Learned estimates of DFT results for materials that may not exist (not calculations)

SrSn(010) [Cmcm] deposited on InF3(10-14) [R-3c], coincidence cell 2
functional: ML-r²SCAN+rVV10 with HSE06 band edges
remark: this method failed a lab check
n-type Schottky barrier: 0.2 eV

SrTi0.75Zr0.25O3–KNbO3 heterointerface (substrate: KTaO3(001))
functional: an ML model of a dielectric-dependent hybrid + SOC
remark: this method failed a lab check
conduction band offset ΔEc (positive if lower in SrZr0.25Ti0.75O3): -0.7 eV

amorphous Mo61Zn39 oxide
functional: ML-r²SCAN with HSE06's shift
remark: a learned potential made the glass; this method failed a lab check
estimated Tauc gap: 4.0 eV

Rb2S2TeTi (Cmcm, #63), (311)-oriented surface
functional: ML-r²SCAN+rVV10
E_surf: 0.4 J/m^2

Nb(110) on Zr-ended CaZrO3(010) (orthorhombic perovskite structure)
functional: ML-r²SCAN+rVV10 with HSE06 band edges
n-type Schottky barrier: 1.6 eV

Ba2PCl(10-14) [R-3m]/Si(111) [Fd-3m] junction, coincidence cell 2
functional: ML-r²SCAN+rVV10 with HSE06 band edges
valence band offset ΔEv (positive if lower in Si): -0.6 eV

InSe (P63/m), (14-50) surface, from the bulk band edges
functional: ML-r²SCAN+rVV10
ionization potential: 5.6 eV

CoCuNi (P3m1, #156)
functional: ML-r²SCAN, quasi-harmonic to first order
r2SCAN-calculated average linear thermal expansivity at T = 300 K: 13 ×10⁻⁶ K⁻¹